Estimated by a model fitted to DFT

At the ML-predicted r2SCAN level, migration of the Re_C–Vac_C pair in 4H-SiC (space group P6_3mc) (q=0) shows a migration barrier of 4.44 eV.